Estimates from a network trained on simulations for known or invented materials (not calculations).

With ML-r2SCAN+U, we obtain for SrCaHfMn3O10 (space group P-1) a shear modulus μ of 112 GPa.

Calculations on a dilute Ga solute in Ir (space group Fd-3m) with ML-r2SCAN meta-GGA yield a heat of solution with respect to the pure elemental solute of -0.5 eV.

Calculations on a (111)-oriented surface of Ta6PtIn (space group Pm-3) with ML-r2SCAN meta-GGA yield a work function of 4.0 eV.

With ML-r2SCAN+rVV10, we obtain for KAuS (space group Cmcm) a shear modulus μ of 9 GPa.